Values estimated by a neural network for possibly hypothetical materials:

We ran ML-r²SCAN on K dissolved in Mo at 450 K and found that its ΔG_seg at grain boundaries is -2.31 eV.
We ran ML-r2SCAN+D3 on a-Si₂₁Ga₄₄S₃₅ (remark: a learned potential made the glass) and found that its formation energy per atom is -0.42 eV/atom.
We ran ML-r2SCAN+rVV10 on neodymium indium selenide (NdInSe₃) (P2₁/m, No. 11) and found that its me* is 0.46 m₀.
When Ca₂₀SnGe₃Bi₈ (P3̄m1, No. 164) is calculated with ML-r2SCAN+rVV10, the average lattice thermal conductivity κL at 300 K without isotope scattering (Boltzmann transport equation, r2SCAN) is 1.19 W/(m K).
We ran ML-r2SCAN+rVV10 with HSE06 band edges on monolayer GaTe on Tl(10-10) (remark: this method failed a lab check) and found that its Ec − EF at the interface is 0.39 eV.
When MgHg3S4 (P-43m) is calculated with ML-r²SCAN, the estimated band-gap energy is 0.77 eV.
When tantalum platinum germanide (TaPt₆Ge) (R3m, No. 160) is calculated with ML-r²SCAN, the bulk modulus K is 239 GPa.
When amorphous Si62Al22Y10Ti6 oxynitride with 36% N is calculated with an ML model of a learned potential, the ρ is 3.05 g/cm³.
When Zn₇BeSe₇S (P1̄, No. 2) is calculated with ML-GGA-PBEsol, the bulk modulus K is 66 GPa.
We ran ML-r2SCAN with HSE06's shift on amorphous Ta48Ti46Zr6 oxide (remark: a learned potential made the glass; this method failed a lab check) and found that its estimated optical gap E_opt from Tauc extrapolation is 4.25 eV.
We ran ML-r²SCAN on Zr₃Ti₂Mn₃ intermetallic (P6₃/mcm, No. 193) and found that its ΔHf is -0.05 eV/atom.
We ran ML-r²SCAN on ScPtZn₂ intermetallic (Pmmn, No. 59) and found that its free-carrier plasma frequency is 4.43 eV.